ML-HSE06 with spin–orbit coupling gives the junction between CdS0.1875Te0.8125 and CdTe (substrate: InP(001)) (remark: this method failed a lab check) a ΔE_v (CdS0.1875Te0.8125 relative to CdTe) of -0.19 eV. ML-DFT (r2SCAN) predicts that Al2B4N5Re4Ti5 (P63/mmc) has an incompressibility of 288 GPa.